Surrogate-model predictions

A15 Cr3Si(100)/SiC(100) [F-43m] stack | ML-estimated r2SCAN+rVV10 (remark: this method failed a lab check: work of separation) | work of separation: 5.7 J/m²
Pm-3m KZnF3(100) on F-43m ZnSe(100) | ML-estimated r2SCAN+rVV10 | work of separation: 0.8 J/m²
P-3m1 BaMg2P2(0001) on R-3 YI3(0001) | ML-estimated r2SCAN+rVV10 | work of separation: 0.3 J/m²
monoclinic HfS3(001)/tetragonal AlInAs2(100) [zincblende (110)] stack | ML-estimated r2SCAN+rVV10 | work of separation: 0.2 J/m²
C2/m Ga4GeO8(20-1) on P63/mmc MoSe2(0001) | ML-estimated r2SCAN+rVV10 | work of separation: 0.3 J/m²
body-centered tetragonal In(101)/orthorhombic Sr3Sn2O7(100) stack | ML-estimated r2SCAN+rVV10 (remark: this method failed a lab check: work of separation) | work of separation: 0.7 J/m²
rhombohedral InBO3(10-11)/rhombohedral IrF3(01-12) stack | ML-estimated r2SCAN+rVV10 | work of separation: 1.4 J/m²
413 MAX phase AlTi4N3(0001)/tetragonal CoGa3(111) stack | ML-estimated r2SCAN+rVV10 | work of separation: 4 J/m²
P-6m2 LiPd(0001) on R-3m MgB9N(0001) | ML-estimated r2SCAN+rVV10 (remark: this method failed a lab check: work of separation) | work of separation: 3 J/m²
tetragonal Ni3P(110)/NaTl-type LiGa(111) stack | ML-estimated r2SCAN+rVV10 | work of separation: 1.9 J/m²
I41md NbAs(103) on Fm-3m Pd(110) | ML-estimated r2SCAN+rVV10 | work of separation: 3.1 J/m²
hexagonal Ti(10-10)/tetragonal BaTiO3(100) stack | ML-estimated r2SCAN+rVV10 (remark: this method failed a lab check: work of separation) | work of separation: 3.3 J/m²
monoclinic Co2Al9(001)/rock-salt LiI(110) stack | ML-estimated r2SCAN+rVV10 (remark: this method failed a lab check: work of separation) | work of separation: 0.5 J/m²
Fd-3m HfMo2(110) on F-43m InSb(110) | ML-estimated r2SCAN+rVV10 (remark: this method failed a lab check: work of separation) | work of separation: 2.6 J/m²
trigonal Er2O2Se(0001)/rhombohedral InF3(0001) stack | ML-estimated r2SCAN+rVV10 | work of separation: 1.1 J/m²
α2-Ti3Al(10-10)/TiO2(101) [P42/mnm] stack | ML-estimated r2SCAN+rVV10 (remark: this method failed a lab check: work of separation) | work of separation: 3.5 J/m²